# Predictions of a model fitted to DFT

Mg4In3SiN7 (C2, monoclinic) / ML-r2SCAN+rVV10 / crystal binding energy relative to isolated atoms: 4.36 eV/atom
V7Zn17Ga8 (I4mm, tetragonal) / ML-DFT (r2SCAN) / magnitude of the spin polarization at the Fermi level: 0.5 %
Si8H20N2O2S (P4/mnc, tetragonal) / ML-r2SCAN+rVV10 shifted to the HSE06 gap / estimated onset–gap separation (E_onset − E_gap): 0.299 eV
La2RuVO (P4/mmm, tetragonal) / ML-DFT (r2SCAN) / absorptance averaged over the solar spectrum in the opaque limit: 43.4 %
Ba4SrAu2O8 (I4/mmm) / ML-r2SCAN, of the electrons alone, at long wavelengths / refr. index: 2.14
Y11Ga2Ge8 (I4/mmm, tetragonal) / ML-DFT (r2SCAN) (remark: probably metallic, and in good metals electrons carry most of the heat) / minimum phonon thermal conductivity: 0.723 W/(m K)
TiNi3Sc4 (P4/mmm, tetragonal) / ML-DFT (r2SCAN) / magnetic moment per atom: 0.001 μB per atom
CeHfSi2Ni2Ru3 (P4/mmm, tetragonal) / ML-DFT (r2SCAN) / Im ε_inter at ħω = 0.75 eV: 36.1
Ba2AlCdInTeO5 (Cmc21, orthorhombic), 300 K / ML-r2SCAN+rVV10 / 4ph percentage of the scattering rate of heat-carrying modes: 11.5
Fe4Co7NiGe12 (Cmmm, orthorhombic) / ML-DFT (r2SCAN) / magnetic moment per atom: 0.001 μB per atom
MnFeC (P21/c) / ML-DFT (r2SCAN) / crystal binding energy relative to isolated atoms: 5.08 eV/atom
KAg2AsSe4 (Pnma, orthorhombic) / ML-DD-r2SCANH with spin-orbit coupling / excess of the smallest direct bandgap over the fundamental bandgap at the DD-r2SCANH level: 0.028 eV
Sn2PoTe7As8 (P-31m, trigonal), neutral point defect V_Te / ML-r2SCAN+rVV10 / total magnetic moment difference (cell with one vacancy minus perfect cell): 0.000 Bohr magnetons
AgYO2 (Ima2, orthorhombic) / ML-DFT (r2SCAN) / strongest IR peak position: 325 cm⁻¹
YMg8Zn4 (I4/mmm, tetragonal) / ML-DFT (r2SCAN) / highest plasma frequency ω_p in any direction: 5.63 eV
RaCuTaO6 (P312, trigonal) / ML-DFT (r2SCAN) / estimated direct band gap deformation potential ∂E_g,dir/∂ln V: -1.19 eV